Predictions of a model fitted to DFT for possibly hypothetical materials (not calculations):

ML-DFT (r2SCAN) run on Pr3Cd3I5O3 (Fmmm), (130) surface (remark: 4f levels left out) finished: IP = 4.17 eV
ML-r2SCAN+rVV10 run on C20H40N4P2 (P-1), (001) surface finished: IP = 3.82 eV
ML-r2SCAN+rVV10 run on orthorhombic GaCa2SbTe5 (Pnma, #62), (011)-oriented surface finished: IP = 5.01 eV
ML-r2SCAN+D4 run on Th3N4 (Pnma), (100) surface finished: IP = 3.87 eV
ML-r2SCAN+rVV10 run on triclinic HgCs2SiTe4 (P-1, #2), (001)-oriented surface finished: IP = 4.28 eV
ML-r2SCAN+rVV10 run on monoclinic V3InO9 (P21/m, #11), (102)-oriented surface finished: IP = 8.12 eV
ML-r2SCAN+rVV10 run on tetragonal SrSi2S5 (I-42d, #122), (110)-oriented surface finished: IP = 6.19 eV
ML-DFT (r2SCAN) run on Rb8Ag8Bi7InCl40 (P-1), (112) surface finished: IP = 6.27 eV
ML-r2SCAN+rVV10 run on orthorhombic InMg2KS4 (Pmn21, #31), (210)-oriented surface finished: IP = 5.63 eV
ML-r2SCAN+rVV10 run on monoclinic Mn2Bi3SbSeS7 (P21/m, #11), (101)-oriented surface finished: IP = 5.06 eV
ML-DFT (r2SCAN) run on monoclinic Ti4ScY3O14 (C2/c, #15), (10-1)-oriented surface finished: IP = 6.76 eV
ML-r2SCAN+rVV10 run on orthorhombic Sn2CaO4 (Fmmm, #69), (013)-oriented surface finished: IP = 4.82 eV